Machine-learning estimates, not calculations

Formula & Method & Remark & Work of interfacial separation [J/m²] \\
\hline
tetragonal PdS(110)/hexagonal BaAgP(10-10) stack & ML-r2SCAN+rVV10 & - & 1.5 \\
monoclinic Pd$_7$Se$_2$(001)/cubic KMgH$_3$(100) stack & ML-r2SCAN+rVV10 & this method failed a lab check: work of separation & 1.4 \\